Surrogate-model predictions

With ML-r2SCAN+rVV10, we obtain for the monoclinic TaAs2 (10-1)/monoclinic Lu2SiO5 (20-1) interface (remark: this method failed a lab check: work of separation) an ideal work of separation of 0.93 J m⁻². With ML-r2SCAN+rVV10, we obtain for the high-temperature BaGeO3 (001)/hexagonal SrAgP (10-14) interface an ideal work of separation of 0.7 J m⁻². Calculations on the tetragonal TiGa3 (112)/hexagonal close-packed Lu (10-10) interface with ML-r2SCAN+rVV10 yield an ideal work of separation of 2.91 J m⁻². Calculations on the monoclinic Al2O3 (100)/cubic MgS (100) interface with ML-r2SCAN+rVV10 yield an ideal work of separation of 0.35 J m⁻². Calculations on the α-W (110)/trigonal SrZn2P2 (0001) interface with ML-r2SCAN+rVV10 (remark: this method failed a lab check: work of separation) yield an ideal work of separation of 2.45 J m⁻². Calculations on the tetragonal ZrSiSe (001)/trigonal Ge2Sb2Te5 (0001) interface with ML-r2SCAN+rVV10 (remark: this method failed a lab check: work of separation) yield an ideal work of separation of 0.27 J m⁻². Calculations on the orthorhombic Ti6Ge5 (110)/orthorhombic PbBr2 (001) interface with ML-r2SCAN+rVV10 (remark: this method failed a lab check: work of separation) yield an ideal work of separation of 1.17 J m⁻². Calculations on the tetragonal SrNb4O6 (001)/orthorhombic BiInO3 (110) interface with ML-r2SCAN+rVV10 (remark: this method failed a lab check: work of separation) yield an ideal work of separation of 1.15 J m⁻². Calculations on the orthorhombic MoP2 (010)/orthorhombic Ge2ON2 (010) interface with ML-r2SCAN+rVV10 (remark: this method failed a lab check: work of separation) yield an ideal work of separation of 2.36 J m⁻². Calculations on the trigonal HfSe2 (0001)/monoclinic GdNbO4 (110) interface with ML-r2SCAN+rVV10 yield an ideal work of separation of 0.38 J m⁻². With ML-r2SCAN+rVV10, we obtain for Pm-3m Sr3SnO(100) on Pa-3 PtAs2(100) (remark: this method failed a lab check: work of separation) an ideal work of separation of 1.77 J m⁻². With ML-r2SCAN+rVV10, we obtain for the rhombohedral Ba3Nb2O8 (0001)/columbite-type CaNb2O6 (100) interface an ideal work of separation of 1.46 J m⁻².